trigonal CaPbUO6 in No. 149
functional: ML-r²SCAN
average lattice thermal conductivity κ_L at 300 K without isotope scattering (Boltzmann transport equation, r2SCAN): 4.5 W/mK

monoclinic Sr14SiAgAu8 in No. 8
functional: ML-r²SCAN
Drude plasma energy ħΩ_p: 1.72 eV

W2C(111)–TiAl(101) interface
functional: ML-r²SCAN+rVV10
remark: this method failed a lab check
work of separation (WoS): 3.80 J/m^2

K3RbTaO3Cl3 in I4mm
functional: ML-r²SCAN
r2SCAN-calculated ε_inf: 2.50